# Surrogate-model predictions for materials that may not exist

| formula | symmetry | case | method | remark | result |
|---|---|---|---|---|---|
| junction between AlSb₀.₄₃₇₅As₀.₅₆₂₅ and Cd₀.₁₂₅Mg₀.₈₇₅S₀.₆₂₅Se₀.₃₇₅ (substrate: InP(001)) | - | - | ML-HSE06 with spin–orbit coupling | this method failed a lab check | band offset VBM(AlAs₀.₅₆₂₅Sb₀.₄₃₇₅) − VBM(Cd₀.₁₂₅Mg₀.₈₇₅S₀.₆₂₅Se₀.₃₇₅) 2.04 eV |
| orthorhombic ZrNbMn intermetallic | Imma, #74 | (0 1 1) surface plane | ML-r2SCAN meta-GGA | - | work function Φ 3.31 eV |
| tetragonal VO₂F | P4₂/m, #84 | - | ML-r2SCAN meta-GGA | - | electronic part of the relative permittivity at the r²SCAN level 4.21 |
| CsCdInAgTeI3 | P3m1 | - | ML-r2SCAN+rVV10 | - | CBM effective mass 0.42 m0 |